The (110) surface of Fe3GaO6 (Cmc21) (from the bulk band edges) was studied in ML-HSE, where its ionization energy equals 7.40 eV.
Within ML-HSE, La2Te2S(010) (C2/m) (from the bulk band edges) is found to have an ionization energy of 5.03 eV.
ZnInF3(10-10) (P63/mmc) (from the bulk band edges) was studied in ML-HSE, where its ionization energy equals 6.03 eV.
Within ML-r²SCAN, the (001) surface of CsH2PO4 (P21/c) (from the bulk band edges) is found to have an ionization energy of 6.84 eV.
Within ML-r²SCAN, the (001) surface of MgNb2O4 (Pbcn) (from the bulk band edges) is found to have an ionization energy of 3.61 eV.
Within ML-HSE, BaB2S4(10-11) (R-3c) (from the bulk band edges) is found to have an ionization energy of 7.16 eV.
Within ML-HSE, CsTbSe2(230) (Pc) (from the bulk band edges) (remark: 4f levels left out) is found to have an ionization energy of 4.67 eV.
Within ML-r2SCAN+U, V2Si2O8(OH)2·H2O(102) (P-1) (from the bulk band edges) is found to have an ionization energy of 8.06 eV.
Within ML-r²SCAN, the (01-15) surface of Sr3Nb2O8 (R-3m) (from the bulk band edges) is found to have an ionization energy of 6.74 eV.
Within ML-r2SCAN+rVV10, Li3LaAs2(10-13) (P63mc) (from the bulk band edges) is found to have an ionization energy of 3.46 eV.
C12H11N3O7(01-1) (P-1) (from the bulk band edges) was studied in ML-HSE, where its ionization energy equals 6.69 eV.
Rb2PbP4O12(112) (I-4) (from the bulk band edges) was studied in ML-HSE, where its ionization energy equals 8.04 eV.
SrGdAl3O7(110) (Cmm2) (from the bulk band edges) was studied in ML-r²SCAN, where its ionization energy equals 6.43 eV.
Within ML-HSE, AgIrSiTe4(011) (Imma) (from the bulk band edges) is found to have an ionization energy of 4.87 eV.
Cs4Zn3Te3Se2(150) (P2) (from the bulk band edges) was studied in ML-r2SCAN+rVV10, where its ionization energy equals 4.07 eV.
The (01-1) surface of CuB2S4O16 (P-1) (from the bulk band edges) was studied in ML-HSE, where its ionization energy equals 10.19 eV.
The (0001) surface of GeSb2S4 (R-3m) (from the bulk band edges) was studied in ML-r2SCAN+rVV10, where its ionization energy equals 5.59 eV.
Within ML-HSE, Ac2Hg3O6(101) (C2/m) (from the bulk band edges) is found to have an ionization energy of 6.13 eV.
Within ML-HSE, LiCa2ReN4(10-2) (P21/m) (from the bulk band edges) is found to have an ionization energy of 3.97 eV.
Ca3OTe2(100) (C2/c) (from the bulk band edges) was studied in ML-r²SCAN, where its ionization energy equals 4.64 eV.
Within ML-r²SCAN, Sr2CaTeO6(110) (Fm-3m) (from the bulk band edges) is found to have an ionization energy of 6.10 eV.
TiO2(100) (Pbcn) (from the bulk band edges) was studied in ML-r²SCAN, where its ionization energy equals 7.94 eV.
Cs2LiNiF6(110) (I4/mmm) (from the bulk band edges) was studied in ML-r2SCAN+U, where its ionization energy equals 6.10 eV.
FrVTeO6(100) (Imma) (from the bulk band edges) was studied in ML-r²SCAN, where its ionization energy equals 6.67 eV.